# Values estimated by a neural network for possibly hypothetical materials

Calculations on SrCa<sub>2</sub>MgAg<sub>4</sub>Sb<sub>4</sub> in #164 with ML-r2SCAN+rVV10 (remark: without LO-TO splitting) yield a maximum zone-center phonon frequency (no LO-TO splitting) of 213 cm⁻¹.
With ML-r²SCAN, we obtain for La2MgRuS6 in R-3 (remark: without LO-TO splitting) a maximum zone-center phonon frequency (no LO-TO splitting) of 379 cm⁻¹.
With ML-r2SCAN+rVV10, we obtain for Mg2MnIn2Cu2SiSe9 in P-1 (remark: without LO-TO splitting) a maximum zone-center phonon frequency (no LO-TO splitting) of 405 cm⁻¹.
Calculations on TiNiSnGe<sub>3</sub>O<sub>9</sub> in #3 with ML-r²SCAN (remark: without LO-TO splitting) yield a maximum zone-center phonon frequency (no LO-TO splitting) of 834 cm⁻¹.